ML SnSe supported on AuAl₂ (111) by ML-r2SCAN+rVV10 -> work per unit area to rigidly separate the interface 1.16 J/m2
zinc germanate in No. 62 by ML-r²SCAN -> average lattice thermal conductivity κL at room temperature without isotope scattering (Boltzmann transport equation, r2SCAN) 10.9 W m⁻¹ K⁻¹
junction between Cd₀.₀₆₂₅Mg₀.₉₃₇₅S₀.₁₂₅Te₀.₈₇₅ and HgₓCd₁₋ₓTe (x = 0.5) on MgTe(001) by ML-HSE06 + spin-orbit coupling (remark: this method failed a lab check) -> valence band lineup (Cd₀.₀₆₂₅Mg₀.₉₃₇₅S₀.₁₂₅Te₀.₈₇₅ measured from Hg₀.₅Cd₀.₅Te) -0.89 eV
F-43m SiGe(110) on P6/mmm YSi2(11-20) by ML-r2SCAN+rVV10 (remark: this method failed a lab check) -> work of separation 1.64 J/m2
junction between InₓAl₁₋ₓP (x = 0.875) and InₓGa₁₋ₓAs (x = 0.625) on ZnTe(110) by ML-HSE06 + spin-orbit coupling (remark: this method failed a lab check) -> conduction band lineup (In₀.₆₂₅Ga₀.₃₇₅As measured from In₀.₈₇₅Al₀.₁₂₅P) -0.47 eV
CdSi₂SnAs₄(102) surface in No. 121 by ML-RPBE -> chlorine adsorption energy calculated with the RPBE functional -1.01 eV
GaAlS₃(010) surface in No. 33 by ML-r²SCAN -> E_vac − E_VBM 6.71 eV
iron(III) tantalate in No. 113 by ML-r2SCAN+U, with HSE06's ε∞ -> static dielectric constant κ 60.2
hexagonal C (0001)/tetragonal PbClF (001) interface by ML-r2SCAN+rVV10 with HSE06 band edges (remark: this method failed a lab check) -> n-type Schottky barrier height 0.48 eV
Li₅NbAg₅SbO₁₀ in No. 2 by ML-HSE06 -> clamped-ion dielectric permittivity ε(∞) 4.54
CaAc₂IrO₆ in No. 15, T = 300 K by ML-r²SCAN -> isotope-pure lattice thermal conductivity (LTC) 2.65 W m⁻¹ K⁻¹
CoSi on GaN(0001) by ML-r2SCAN with HSE06 band edges (remark: this method failed a lab check) -> n-type Schottky barrier height 0.77 eV
Li₁₅Ga₂W₂ in No. 156 by ML-GGA-PBEsol -> formation enthalpy 0.04 eV/atom
La0.5Y0.5InO3/YScO3 on SrSnO3(001) by an ML model of a dielectric-dependent hybrid + spin-orbit coupling (remark: this method failed a lab check) -> conduction band lineup (YScO₃ measured from La₀.₅Y₀.₅InO₃) 1.56 eV
Ti₇BN₃(111) surface in No. 8 by ML-RPBE -> hydrogen adsorption energy calculated with the RPBE functional -1.19 eV
GdWO₄Cl in No. 12 by ML-r2SCAN and HSE06 -> static dielectric constant κ 8.5
Cu₂Ga₂SeS₃ in No. 5, Br replacing S (Br_S) by ML-HSE06 (remark: further charges may be stable) -> (0/−1) CTL above the VBM 1.86 eV
AgCuAl₂O₄ in No. 187 by ML-r2SCAN, quasi-harmonic to first order -> αV/3 at room temperature (r2SCAN) 6.7 ppm/°C
Al0.6875Ga0.3125P/GaAs0.375P0.625 on In0.25Al0.75P(001) by ML-HSE06 + spin-orbit coupling (remark: this method failed a lab check) -> conduction band lineup (GaAs₀.₃₇₅P₀.₆₂₅ measured from Al₀.₆₈₇₅Ga₀.₃₁₂₅P) 0.47 eV
La₂ZrS₅(210) surface in No. 62 by ML-RPBE -> CO adsorption energy (RPBE) -0.34 eV
ZrB12 in Fm-3m, (331) surface by ML-r²SCAN -> surface energy 2.80 J/m2
α-magnesium sesquicarbide, interstitial H (Hᵢ), at the chemical potential limit most favorable to the defect by ML-r2SCAN with HSE06 band edges (remark: further charges may be stable) -> defect formation energy E^f for a mid-gap Fermi level 1.57 eV
C₁₈H₂₀N₂Se₂ in No. 2 by ML-r2SCAN+rVV10 -> hole effective mass 4.8 m_e
MgZn₂As₂ in No. 142 by ML-r2SCAN+rVV10 -> average lattice thermal conductivity κL at room temperature without isotope scattering (Boltzmann transport equation, r2SCAN) 1.57 W m⁻¹ K⁻¹